However they are worded, all statements below give machine-learned estimates of the named method's results, not calculations or measurements. Some random noise has been added.

The ML-HSE06 association energy (energy released on pairing, with all species neutral) for the 1NN complex of an empty O lattice site with La substituting for Y in bixbyite Y2O3 is about 0.17 eV.
For the binding energy (drop in energy from two distant neutral defects to one neutral pair) for Br occupying one N site and a single O interstitial side by side in Si3N4, the ML-HSE06 value is 5.90 eV.
In the ML-HSE06 description of one Cu atom in an interstitial position immediately neighbouring the Na interstitial in θ-Al2O3, the defect-pair binding energy (all species neutral, positive for attraction) is about 1.1 eV.
Result for a film of Rh(001) on zircon-type ZrSiO4(101) with 2/3 ML of Mn at the interface (remark: not checked against measurements), ML-r2SCAN level, interfacial work of separation: 2.20 J/m2.
Entry for a cluster of three Al substituted next to a vacancy in silicon after capturing an interstitial vanadium atom (remark: all defects neutral): ML-HSE06 interstitial trapping energy = 2.3 eV.
Using ML-r2SCAN+rVV10, we find that the work of separation (relaxed, with the impurity staying on whichever surface gives the lower energy) for the Ce(001)/C40-type TaSi2(10-11) interface with Cl at 4.5 atoms per nm² (remark: this method has passed no lab check, and failed one on pairs that react) is 2.4 J/m².
Estimated relaxed work of adhesion for TiN(001) bonded to zinc blende-type SiC(110) with 6.5e14 Al atoms per square centimetre in between (remark: not checked against measurements) (ML-r2SCAN): 1.0 J/m².
In the ML-r2SCAN description of one Cl atom in an interstitial position at the interface between YIr and Si(001) (remark: an idealized interface), the interface segregation energy (lowest-energy interface site minus semiconductor bulk site) is -3.8 eV.
Applied to a pair of adjacent defects in HfZrO4 comprising the O vacancy and the F_O substitutional defect (remark: all defects neutral), ML-HSE06 gives the defect-pair binding energy as -0.18 eV.
This section concerns Sb(0001) on wurtzite-type ZnO(10-10) with O at 1.33 monolayer coverage trapped beneath the film (remark: this method failed a lab check: a work of adhesion's change between two substrates), whose relaxed work of separation in ML-r2SCAN+rVV10 is 0.35 J/m2.
